* Mg6Zr2Mn3Ge5Ir2 (Immm, no. 71): ML-r²SCAN elastic constant C44 60.3 GPa
* K2Ca3ThBi3F21 (P3121, no. 152): ML-r²SCAN shifted to the HSE06 gap linear absorption coefficient (direct transitions, 589 nm) 0.0 per μm
* Cd2Si3O8 (C2/m, no. 12): ML-r²SCAN m_dh* 5.1 m_e
* EuCrSe3 (Pnma, no. 62): ML-r²SCAN+U transport spin polarization P_t 36 %
* Ag5In2Al (Cm, no. 8): ML-r²SCAN imaginary part of the interband dielectric function at 1.5 eV 26.1
* Sr2MgPd4Bi3 (Pmmm, no. 47): ML-r²SCAN+rVV10 real part of the dielectric function at 633 nm -2.7
* TaZn2Ir (R3, no. 146): ML-r²SCAN visible light transmittance of a 10 nm film 18.3 %
* TiNbCAl (P63mc): ML-r²SCAN transverse sound velocity 4.86 km s⁻¹
* Al3AsO3 (C2/m): ML-r²SCAN frequency of the strongest IR mode 617 1/cm
* Pb3MnTe4 (Pm-3m, no. 221): ML-r²SCAN+SOC energy separation of the spin-split conduction bands 0.0 meV
* NH4Sc(CO3)(OH)2 (Pnma, no. 62): ML-r²SCAN+rVV10 and r²SCAN frequency of the strongest IR mode 3096 1/cm
* BaMgV(PtO4)2 (P-1, no. 2): ML-r²SCAN+U maximum sphere-projected spin moment 0.77 Bohr magnetons
* CoIrGe2 (Pmn21, no. 31): ML-r²SCAN atomization energy per atom with SOC 4.84 eV atom⁻¹
* Te2Zn3 (I4/mmm, no. 139): ML-r²SCAN elastic constant C11 84 GPa
* BaIn2GeS6 (P1): ML-r²SCAN phonon free energy at 600 K -157 meV atom⁻¹
* Sr26Ca2HfZnO31 (Cm): ML-r²SCAN hydrostatic pressure coefficient of the energy gap 39 meV/GPa
* NiTiAsS6 (P-31c, no. 163): ML-r²SCAN+U elastic constant C11 141 GPa
* SrZnNi(PO4)2 (P-1, no. 2), T = 300 K: ML-r²SCAN+U isochoric volumetric heat capacity 2.40 MJ/(m³ K)
* R-3m TlErS2 (0001) deposited on P21/m ZrS3 (001): ML-r²SCAN+rVV10 minimum interfacial distance 3.47 angstrom
* Y3Ni2PtHg3 (P-62m, no. 189): ML-r²SCAN imaginary part of the interband dielectric function at 1.5 eV 18.1
* ScInCr2O6 (R3, no. 146): ML-r²SCAN+U phonon free energy at 298 K 52 meV atom⁻¹
* SmMo6S8 (R-3, no. 148): ML-r²SCAN imaginary part of the interband dielectric function at 1.25 eV 2.41
* Lu3BiO3 (C2/m): ML-r²SCAN average phonon wavenumber 226 1/cm
* LiScGeS3 (P-1, no. 2): ML-r²SCAN shifted to the HSE06 gap direct optical absorption onset E_onset at 10 μm⁻¹ 2.61 eV